Surrogate-model predictions

According to ML-predicted HSE06, substitutional W on the Cd site neighboring substitutional Ge on the Cd site in zinc-blende cadmium(II) telluride (F4̄3m) has a binding energy (positive if they attract) (Ge_Cd(0) + W_Cd(0) → Ge_Cd–W_Cd(0)) of 0.25 eV.

At the estimated HSE06 level, substitutional Si on the La site neighboring substitutional Al on the La site in A-lanthanum sesquioxide (remark: shallow levels aren't counted) shows a transition level below conduction band (+2/+1) of 4.64 eV.

According to estimated HSE06, substitutional O on the F site neighboring substitutional As on the Ca site in α-calcium difluoride has a binding energy (positive if they attract) (As_Ca(-1) + O_F(-1) → As_Ca–O_F(-2)) of 0.45 eV.

According to ML-predicted HSE06, an interstitial Cu atom neighboring substitutional Cu on the Zr site in m-zirconium(IV) oxide has a binding energy (positive if they attract) (Cu_Zr(-3) + Cu_i(+1) → Cu_Zr–Cu_i(-2)) of 1.59 eV.